Estimates for ideal, clean interfaces

[estimated r2SCAN+rVV10] tetragonal MoSi2(110) grown on cubic Ge(110) (remark: this method failed a lab check: work of separation): work per unit area to separate the interface into two free surfaces = 2.06 J m-2
[estimated r2SCAN+rVV10] Rh(111) on a NaTaO3(001) substrate (remark: this method failed a lab check: a work of adhesion's change between two substrates): reversible work per unit area to separate the interface into two free surfaces = 1.11 J m-2
[estimated r2SCAN+rVV10] tetragonal InBi(001) grown on cubic NiMnSb(111): work per unit area to separate the interface into two free surfaces = 1.58 J m-2
[estimated r2SCAN+rVV10] Ni(111) on LiYF4(101) (scheelite structure) (remark: this method failed a lab check: a work of adhesion's change between two substrates): reversible work per unit area to separate the interface into two free surfaces = 0.54 J m-2
[estimated r2SCAN+rVV10] monoclinic TaS3(10-1) grown on tetragonal HfH2(112): work per unit area to separate the interface into two free surfaces = 2.25 J m-2
[estimated r2SCAN+rVV10] hexagonal TiSe(10-10) grown on InSe(0001) [P6_3/mmc] (remark: this method failed a lab check: work of separation): work per unit area to separate the interface into two free surfaces = 0.26 J m-2
[estimated r2SCAN+rVV10] R-3m Bi(0001) on Pmmn Ag3Sn(001): work per unit area to separate the interface into two free surfaces = 0.66 J m-2
[estimated r2SCAN+rVV10] Al3Sc(111) on a NbC(110) substrate (remark: this method has passed no lab check, and failed one on pairs that react): reversible work per unit area to separate the interface into two free surfaces = 3.44 J m-2
[estimated r2SCAN+rVV10] P63/mmc Tm(0001) on P63/mmc Sr(10-10): work per unit area to separate the interface into two free surfaces = 1.42 J m-2
[estimated r2SCAN+rVV10] CuPd(110) on a CeO2(110) substrate (remark: this method failed a lab check: a work of adhesion's change between two substrates): reversible work per unit area to separate the interface into two free surfaces = 1.55 J m-2
[estimated r2SCAN+rVV10] Pa-3 PdAs2(100) on R-3m KNdS2(10-14) (remark: this method failed a lab check: work of separation): work per unit area to separate the interface into two free surfaces = 0.63 J m-2
[estimated r2SCAN+rVV10] α-Ti3AlC2(0001) grown on cubic CdTe(111)A (remark: this method failed a lab check: work of separation): work per unit area to separate the interface into two free surfaces = 2.38 J m-2
[estimated r2SCAN+rVV10] tetragonal Ti5Te4(110) grown on tetragonal BaTiO3(210) (remark: this method failed a lab check: work of separation): work per unit area to separate the interface into two free surfaces = 1.23 J m-2
[estimated r2SCAN+rVV10] P63/mmc Ti(10-11) on P-421c Pd4Se(110): work per unit area to separate the interface into two free surfaces = 5.23 J m-2
[estimated r2SCAN+rVV10] rhombohedral LaAlO3(11-20) grown on monoclinic LaTaO4(001): work per unit area to separate the interface into two free surfaces = 1.76 J m-2
[estimated r2SCAN+rVV10] face-centered cubic Th(100) grown on orthorhombic antiperovskite Ba3GeO(010) (remark: this method failed a lab check: work of separation): work per unit area to separate the interface into two free surfaces = 0.98 J m-2